Estimates from a network trained on simulations for real and hypothetical materials (not simulated directly).

Task: estimate the ML-r2SCAN+rVV10 with HSE06 band edges result for monolayer WSi2N4 on Ta2Se (remark: this method failed a lab check).
Answer: barrier height Φ_Bn 0.8 eV

Task: estimate the ML-r2SCAN+rVV10 with HSE06 band edges result for monolayer GaTe contacted by Ta(110) (remark: this method failed a lab check).
Answer: barrier height Φ_Bn 0.7 eV

Task: estimate the ML-r2SCAN+rVV10 with HSE06 band edges result for monolayer ZrS₂ contacted by Ag(110) (remark: this method failed a lab check).
Answer: barrier height Φ_Bn 0.3 eV

Task: estimate the ML-r2SCAN+rVV10 with HSE06 band edges result for monolayer BiOBr on CoSi2(111) (remark: this method failed a lab check).
Answer: barrier height Φ_Bn 0.1 eV

Task: estimate the ML-r2SCAN+rVV10 with HSE06 band edges result for monolayer WSSe (S side down) contacted by In(001) (remark: this method failed a lab check).
Answer: barrier height Φ_Bn 0.4 eV

Task: estimate the ML-r2SCAN+rVV10 with HSE06 band edges result for monolayer SnSe₂ contacted by Cu(100) (remark: this method failed a lab check).
Answer: barrier height Φ_Bn 0.1 eV

Task: estimate the ML-r2SCAN+rVV10 with HSE06 band edges result for monolayer SnSe₂ contacted by TiN(100) (remark: this method failed a lab check).
Answer: barrier height Φ_Bn 0.0 eV

Q: What does ML-r2SCAN+rVV10 with HSE06 band edges give for monolayer GeS on Al(110) (remark: this method failed a lab check)?
A: The barrier height Φ_Bn is 0.9 eV.

Task: estimate the ML-r2SCAN+rVV10 with HSE06 band edges result for monolayer MoSSe (S side down) contacted by ZrSiTe (remark: this method failed a lab check).
Answer: barrier height Φ_Bn 0.6 eV

Q: What does ML-r2SCAN+rVV10 with HSE06 band edges give for monolayer BiOI contacted by Ir(100) (remark: this method failed a lab check)?
A: The barrier height Φ_Bn is -0.3 eV.

Task: estimate the ML-r2SCAN+rVV10 with HSE06 band edges result for monolayer ZrNCl contacted by PdBi₂ (remark: this method failed a lab check).
Answer: barrier height Φ_Bn 0.1 eV

Task: estimate the ML-r2SCAN+rVV10 with HSE06 band edges result for monolayer SnS₂ contacted by Ti(10-11) (remark: this method failed a lab check).
Answer: barrier height Φ_Bn 0.8 eV

Q: What does ML-r2SCAN+rVV10 with HSE06 band edges give for monolayer PtSe₂ contacted by TiSe₂ (remark: this method failed a lab check)?
A: The barrier height Φ_Bn is 1.2 eV.

Task: estimate the ML-r2SCAN+rVV10 with HSE06 band edges result for monolayer SnSe on NiSi2(111) (remark: this method failed a lab check).
Answer: barrier height Φ_Bn 0.8 eV

Task: estimate the ML-r2SCAN+rVV10 with HSE06 band edges result for monolayer PtSe2 on NbN(100) (remark: this method failed a lab check).
Answer: barrier height Φ_Bn 0.7 eV

Task: estimate the ML-r2SCAN+rVV10 with HSE06 band edges result for monolayer ZrS₃ contacted by graphite (remark: this method failed a lab check).
Answer: barrier height Φ_Bn 0.2 eV